Estimated by a model fitted to DFT

1. Pbcn FeAl3Si2(001) on P-3m1 Ag2F(01-11): ML-estimated r2SCAN+rVV10 ideal work of separation (W_sep) 2.61 J m⁻²
2. CuAu-type NbIr(101)/cubic InP(110) junction: ML-estimated r2SCAN+rVV10 (remark: this method failed a lab check: work of separation) ideal work of separation (W_sep) 2.43 J m⁻²
3. H-phase Ti2AlN(0001)/orthorhombic V3B4(001) junction: ML-estimated r2SCAN+rVV10 ideal work of separation (W_sep) 4.78 J m⁻²
4. Pm-3m NdCd(100) on F-43m NiMnSb(100): ML-estimated r2SCAN+rVV10 ideal work of separation (W_sep) 2.94 J m⁻²
5. ζ-Fe2N-type W2C(101)/cubic CsAu(110) junction: ML-estimated r2SCAN+rVV10 (remark: this method failed a lab check: work of separation) ideal work of separation (W_sep) 1.55 J m⁻²
6. monoclinic TiO(201)/cubic LaMg(110) junction: ML-estimated r2SCAN+rVV10 ideal work of separation (W_sep) 1.97 J m⁻²
7. 3C-Ag(111)/rhombohedral InF3(11-20) junction: ML-estimated r2SCAN+rVV10 (remark: this method failed a lab check: work of separation) ideal work of separation (W_sep) 0.57 J m⁻²
8. tetragonal CuInSe2(110)/orthorhombic Sr2Nb2O7(010) junction: ML-estimated r2SCAN+rVV10 ideal work of separation (W_sep) 0.67 J m⁻²